In2GaAlTe4 (P3m1)
functional: ML-r²SCAN+rVV10
electron band mass: 0.3 mₑ

tetragonal strontium actinium neptunium nitride (SrAcNpN4) (I4mm, no. 107)
functional: ML-r²SCAN
K_0: 119 GPa

trigonal rubidium zirconium indium nitride (Rb3Zr9In4N4) (P-3m1, no. 164), (10-11)-oriented surface
functional: ML-r²SCAN
E_vac − E_F: 2.9 eV

Pd/4H-SiC(000-1)
functional: ML-r²SCAN
interface energy per unit area: -0.7 J/m2

GaAs/InxAl1−xAs (x = 0.3125) interface (substrate: In0.375Al0.625P(001))
functional: ML-HSE06+SOC
remark: this method failed a lab check
conduction band lineup (In0.3125Al0.6875As measured from GaAs): 0.1 eV

monoclinic GeSe4Si (P2_1/c, no. 14)
functional: ML-HSEsol
optical dielectric constant: 5.3

cubic Ho6Mn23 intermetallic (Fm-3m, no. 225), (100)-oriented surface
functional: ML-r²SCAN
surface formation energy: 1.6 J/m2

tetragonal iron zinc tin sulfide (Fe2ZnSnS4) (I-4, no. 82)
functional: ML-r²SCAN
κ_L (avg., isotopically pure, 300 K, r2SCAN-BTE): 5 W/(m K)

tetragonal ScTi12In3Re8 intermetallic (P4mm, no. 99)
functional: ML-r²SCAN
enthalpy of formation: -0.4 eV per atom

Pd5B2 on GaP(001)
functional: ML-r²SCAN
interface energy per unit area: 0.6 J/m2

hexagonal AsBBaF10 (P-62m, no. 189)
functional: ML-r²SCAN
electron band mass: 1.1 mₑ

tetragonal calcium thallium antimonide (CaTl2Sb) (P4/mmm, no. 123), (113)-oriented surface
functional: ML-r²SCAN+rVV10
E_vac − E_F: 3.6 eV